Properties predicted by machine learning for known or invented materials.

Task: estimate the ML-DFT (r2SCAN) result for Au3HfAl2 (Cmmm, orthorhombic).
Answer: unscreened plasma energy of the conduction electrons 5.6 eV

Task: estimate the ML-DFT (r2SCAN) result for SiGe2H10W9N5 (P-3, trigonal).
Answer: unscreened plasma energy of the conduction electrons 2.3 eV